At the ML-r2SCAN+rVV10 with HSE06 band edges level, single-layer h-BN on an In(101) electrode (remark: this method failed a lab check) shows an n-type Schottky barrier height of 2.52 eV.
At the ML-r2SCAN+rVV10 with HSE06 band edges level, single-layer BiOCl on a ZrC(100) electrode (remark: this method failed a lab check) shows an n-type Schottky barrier height of -0.35 eV.
At the ML-r2SCAN+rVV10 with HSE06 band edges level, single-layer MoSSe (S side down) on a NbSe2 electrode (remark: this method failed a lab check) shows an n-type Schottky barrier height of 1.18 eV.
According to ML-r2SCAN+rVV10 with HSE06 band edges, monolayer phosphorene on AuAl2(111) (remark: this method failed a lab check) has an n-type Schottky barrier height of 0.42 eV.
According to ML-r2SCAN+rVV10 with HSE06 band edges, single-layer GaSe on a Fe(100) electrode (remark: this method failed a lab check) has an n-type Schottky barrier height of 0.99 eV.
According to ML-r2SCAN+rVV10 with HSE06 band edges, monolayer SnO on Re(0001) (remark: this method failed a lab check) has an n-type Schottky barrier height of 1.59 eV.
At the ML-r2SCAN+rVV10 with HSE06 band edges level, single-layer ZrS2 on a Sb(01-12) electrode (remark: this method failed a lab check) shows an n-type Schottky barrier height of 0.27 eV.
According to ML-r2SCAN+rVV10 with HSE06 band edges, monolayer PtSe2 on V(110) (remark: this method failed a lab check) has an n-type Schottky barrier height of 1.48 eV.
According to ML-r2SCAN+rVV10 with HSE06 band edges, single-layer PbI2 on a PdTe2 electrode (remark: this method failed a lab check) has an n-type Schottky barrier height of 0.51 eV.
According to ML-r2SCAN+rVV10 with HSE06 band edges, monolayer arsenene on TiTe2 (remark: this method failed a lab check) has an n-type Schottky barrier height of 1.31 eV.
According to ML-r2SCAN+rVV10 with HSE06 band edges, monolayer MoSe2 on 1T-TaS2 (remark: this method failed a lab check) has an n-type Schottky barrier height of 1.27 eV.
At the ML-r2SCAN+rVV10 with HSE06 band edges level, monolayer HfSe2 on Ru(0001) (remark: this method failed a lab check) shows an n-type Schottky barrier height of 0.26 eV.
At the ML-r2SCAN+rVV10 with HSE06 band edges level, single-layer ZrS3 on a Pd(100) electrode (remark: this method failed a lab check) shows an n-type Schottky barrier height of 0.46 eV.
According to ML-r2SCAN+rVV10 with HSE06 band edges, monolayer WSSe (S side down) on Tl(10-10) (remark: this method failed a lab check) has an n-type Schottky barrier height of 0.24 eV.
At the ML-r2SCAN+rVV10 with HSE06 band edges level, single-layer h-BN on a ZrSiS electrode (remark: this method failed a lab check) shows an n-type Schottky barrier height of 3.70 eV.
According to ML-r2SCAN+rVV10 with HSE06 band edges, monolayer HfSe2 on ZrSiS (remark: this method failed a lab check) has an n-type Schottky barrier height of 0.28 eV.
According to ML-r2SCAN+rVV10 with HSE06 band edges, single-layer antimonene on a Re(0001) electrode (remark: this method failed a lab check) has an n-type Schottky barrier height of 0.76 eV.
According to ML-r2SCAN+rVV10 with HSE06 band edges, single-layer MoTe2 on a Pd(111) electrode (remark: this method failed a lab check) has an n-type Schottky barrier height of 0.87 eV.
At the ML-r2SCAN+rVV10 with HSE06 band edges level, monolayer HfS2 on Cu(110) (remark: this method failed a lab check) shows an n-type Schottky barrier height of 0.27 eV.
According to ML-r2SCAN+rVV10 with HSE06 band edges, single-layer HfSe2 on a NiSi2(110) electrode (remark: this method failed a lab check) has an n-type Schottky barrier height of 0.30 eV.
According to ML-r2SCAN+rVV10 with HSE06 band edges, single-layer SnO on a V(110) electrode (remark: this method failed a lab check) has an n-type Schottky barrier height of 1.65 eV.
At the ML-r2SCAN+rVV10 with HSE06 band edges level, single-layer GaTe on a Ru(10-10) electrode (remark: this method failed a lab check) shows an n-type Schottky barrier height of 0.83 eV.
At the ML-r2SCAN+rVV10 with HSE06 band edges level, single-layer PtSe2 on a Co(10-10) electrode (remark: this method failed a lab check) shows an n-type Schottky barrier height of 1.10 eV.
According to ML-r2SCAN+rVV10 with HSE06 band edges, single-layer α-In2Se3 (tetrahedral In down) on a TiTe2 electrode (remark: this method failed a lab check) has an n-type Schottky barrier height of 1.00 eV.
According to ML-r2SCAN+rVV10 with HSE06 band edges, single-layer BiOCl on an Au(111) electrode (remark: this method failed a lab check) has an n-type Schottky barrier height of 0.13 eV.
At the ML-r2SCAN+rVV10 with HSE06 band edges level, monolayer h-BN on Pd(100) (remark: this method failed a lab check) shows an n-type Schottky barrier height of 2.88 eV.
According to ML-r2SCAN+rVV10 with HSE06 band edges, monolayer PtTe2 on Au(110) (remark: this method failed a lab check) has an n-type Schottky barrier height of 0.74 eV.
According to ML-r2SCAN+rVV10 with HSE06 band edges, monolayer ZrS2 on Co(10-10) (remark: this method failed a lab check) has an n-type Schottky barrier height of 0.50 eV.
According to ML-r2SCAN+rVV10 with HSE06 band edges, single-layer GaS on a ZrN(100) electrode (remark: this method failed a lab check) has an n-type Schottky barrier height of 0.43 eV.
According to ML-r2SCAN+rVV10 with HSE06 band edges, single-layer WSSe (Se side down) on a Cu3Au(111) electrode (remark: this method failed a lab check) has an n-type Schottky barrier height of 0.91 eV.
According to ML-r2SCAN+rVV10 with HSE06 band edges, single-layer GeS on a RuO2(110) electrode (remark: this method failed a lab check) has an n-type Schottky barrier height of 1.50 eV.